- rhombohedral Li$_{7}$Lu$_{7}$Al$_{2}$Zn$_{3}$Se$_{20}$ (R$\bar{3}$m): ML-hybrid DFT (HSE06) clamped-ion dielectric permittivity ε(∞) 5.69
- orthorhombic Y$_{4}$SiO$_{8}$ (Pnma): ML-DFT (r2SCAN) clamped-ion dielectric permittivity ε(∞) 3.63